At the ML-r2SCAN level, the (Tm_In + In_Tm) defect complex in Tm5In3 [P6_3/mcm] (charge: 0) shows a close anti-site pair energy of 1.75 eV.
According to ML-r2SCAN, Cl/Pr site exchange in PrOCl (praseodymium oxychloride) [P4/nmm] (charge: 0) has a close anti-site pair energy of 8.87 eV.
At the ML-r2SCAN level, the (Bi_Ni + Ni_Bi) defect complex in Bi2NiS4 [C2/m] (charge: 0) shows a close anti-site pair energy of 1.27 eV.
According to ML-r2SCAN+rVV10, the (Ge_S + S_Ge) defect complex in Sc4GeS4 [C2/m] (charge: 0) has a close anti-site pair energy of 2.12 eV.